Estimated by a model fitted to DFT

According to surrogate HSE06, one P atom in place of a host B atom and an interstitial H atom on neighbouring sites in c-BAs (remark: shallow levels aren't counted) has a transition level for +1/0 relative to the VBM of 1.61 eV. According to ML-predicted HSE06, the Ge-on-Zr substitution in the first coordination shell of K at a site normally held by Si in zircon (ZrSiO4) (remark: shallow levels aren't counted) has a transition level above valence band (0/-1) of 1.62 eV. According to ML-predicted HSE06, yttrium substituting for cadmium beside a Si_Cd substitution in zinc-blende CdTe (remark: shallow levels aren't counted) has a ε(+3/+1) referenced to the valence band edge of 1 eV. According to ML-estimated HSE06, Lu on Ge's site next to interstitial Na in quartz-type GeO2 (remark: shallow levels aren't counted) has a (+1/0) level measured from the valence band maximum of 1.23 eV. At the surrogate HSE06 level, a B atom occupying a Sr site paired with Fe on the Sr site in tetragonal SrTiO3 (remark: shallow levels aren't counted) shows a E(+2/+1) − E_VBM of 1.49 eV. According to surrogate HSE06, Lu occupying one Mg site paired with Ga substituting for O at nearest-neighbour distance in MgO (space group Fm-3m) (remark: shallow levels aren't counted) has a +1/0 thermodynamic level (from VBM) of 3.21 eV. According to ML-HSE06, Ta in place of one Hf atom paired with W in place of one Hf atom in polar orthorhombic HfO2 (remark: shallow levels aren't counted) has a 0/-1 charge-state transition energy above the VBM of 4.73 eV. At the ML-predicted HSE06 level, the first-neighbour pair formed by a single Se atom replacing O and the V_Si defect in α-quartz SiO2 (space group P3221) (remark: shallow levels aren't counted) shows a ε(+2/0) above the valence band maximum of 2.72 eV.